Surrogate-model predictions

We ran ML-DFT-HSE06 on Na(i)–S(O) in monoclinic HfO2 and found that its association energy (isolated defects minus complex) for S(O)^{2+} + Na(i)^{1+} → (S(O)-Na(i))^{3+} is -0.24 eV.